Wherever a method is named below, the value is a machine-learned estimate of what it would give, not a calculation or measurement. Some random noise has been added.

For substitutional Sb on the As site and substitutional S on the As site side by side in GaAs (F-43m), we find the ML-HSE06 pairing energy (isolated neutral defects minus neutral pair, positive if bound) to be 0.5 eV.
Evaluating the binding energy (energy released when two neutral defects form a neutral pair) for interstitial O immediately neighbouring C substituting for O in BeO (P63mc) with ML-HSE06 gives about 4.7 eV.
When the first-neighbour pair formed by Br occupying one Se site and interstitial N in ZnSe is treated with ML-HSE06, the neutral-pair binding energy is 2.2 eV.
For the defect-defect binding energy of the nearest-neighbour pair of the Zr-on-Ce substitution and interstitial Zr in CeO2 (Fm-3m) (remark: all defects neutral), ML-HSE06 yields 1.52 eV.
Q: What is the ML-HSE06 complex binding energy (sum of the two neutral formation energies minus that of the neutral pair) for Co occupying one Be site directly beside a single O vacancy in wurtzite BeO? A: 1.84 eV.
Turning to the 1NN complex of the Sn_W substitutional defect with substitutional Na on the W site in bulk 2H-WS2, the ML-HSE06 neutral complex binding energy amounts to 1.2 eV.
